A fitted model's guesses (not first-principles results)

MgZnSe2 in No. 156, Mg-on-Zn antisite (Mg_{Zn}), at the chemical potential limit most favorable to the defect; ML-r2SCAN+rVV10 with HSE06 band edges (remark: further charges may be stable); midgap formation energy -0.06 eV
KRb3Ce2W6O24 in No. 2, N incorporated on the O sublattice (N_{O}), at the chemical potential limit most favorable to the defect; ML-r2SCAN with HSE06 band edges (remark: further charges may be stable); midgap formation energy 3.19 eV
Hf3Ni4Bi4 in No. 121, interstitial H (H_{i}), at the chemical potential limit most favorable to the defect; ML-r2SCAN with HSE06 band edges (remark: further charges may be stable); midgap formation energy 1.13 eV
LuNpSe4 in No. 13, interstitial H (H_{i}), at the chemical potential limit most favorable to the defect; ML-r2SCAN with HSE06 band edges (remark: further charges may be stable); midgap formation energy 1.15 eV